{"compound": "Be₄CoFe₅Si₆", "space_group": "P4/mmm", "method": "ML-r2SCAN", "predicted band-gap energy [eV]": 0.00}
{"compound": "Ti₂CCl₂ contact to 1L GaS", "method": "ML-r2SCAN+rVV10", "ideal work of separation (unrelaxed) [J/m²]": 0.23}
{"compound": "Hg₂Ga₂InTlS₈", "space_group": "I4̄", "method": "ML-r2SCAN+rVV10", "average lattice thermal conductivity κL at 300 K without isotope scattering (Boltzmann transport equation, r2SCAN) [W/m·K]": 0.99}
{"compound": "CaAg2SnBr6", "space_group": "R-3", "method": "ML-r2SCAN+rVV10", "formation energy from the elements [eV atom⁻¹]": -1.07}
{"compound": "GaN with an a-P₂Ba₂O₅ overlayer", "method": "ML-r2SCAN with hybrid band edges", "remark": "a learned potential made the glass; this method failed a lab check", "conduction-edge offset (P₂Ba₂O₅ relative to GaN) [eV]": 2.53}
{"compound": "SmLaO₃", "space_group": "Pnma", "method": "ML-r2SCAN", "average lattice thermal conductivity κL at 300 K without isotope scattering (Boltzmann transport equation, r2SCAN) [W/m·K]": 1.69}
{"compound": "CdGdRbTe₃", "space_group": "Cmcm", "method": "ML-r2SCAN+rVV10", "shear modulus G [GPa]": 12.9}
{"compound": "Hf₃₁C₁₆N₁₆", "space_group": "R3m", "method": "ML-r2SCAN", "shear modulus G [GPa]": 194}
{"compound": "Ru₂Tl₂O₇", "space_group": "R3m", "system": "neutral Ru vacancy (VRu), Ru-rich regime", "method": "ML-r2SCAN", "ΔEf [eV]": 4.59}
{"compound": "FeGa₂AlP₄S₁₂", "space_group": "C2/c", "method": "ML-r2SCAN+U", "remark": "without LO-TO splitting", "highest optical phonon frequency at Γ [1/cm]": 558}
{"compound": "a-Si₂₁.₇B₁₂.₃Ba₂.₂O₆₃.₉", "method": "ML-r2SCAN", "remark": "a learned potential made the glass", "zero-frequency dielectric constant": 4.43}
{"compound": "Ca7TiN6", "space_group": "Ibam", "system": "Ca migration by the vacancy mechanism, charge: 2, path: the easiest", "method": "ML-r2SCAN on a learned potential's paths", "migration energy [eV]": 0.85}
{"compound": "RhNi₂V₃", "space_group": "P4/mmm", "method": "ML-r2SCAN", "shear modulus G [GPa]": 91}
{"compound": "SrLiBS₃", "space_group": "Pnma", "system": "(210) surface plane", "method": "an ML model of the study of adsorption in HSE06+D4 (starting from r2SCAN+rVV10's structures)", "S adsorption energy (HSE06+D4) [eV]": 0.50}
{"compound": "Sr₀.₅Ca₀.₅Zr₀.₅Ti₀.₅O₃/KNbO₃ heterojunction (substrate: KTaO₃(001))", "method": "an ML model of a dielectric-dependent hybrid + SOC", "remark": "this method failed a lab check", "valence band lineup (Sr₀.₅Ca₀.₅Zr₀.₅Ti₀.₅O₃ measured from KNbO₃) [eV]": -0.29}
{"compound": "Ba₈Te₃Se₃S₂", "space_group": "Pmn2₁", "system": "K-for-Ba substitution (KBa), defect formation energy minimized over growth conditions", "method": "ML-r2SCAN+rVV10 with HSE06 band edges", "remark": "further charges may be stable", "defect formation enthalpy with the Fermi energy at midgap [eV]": 0.02}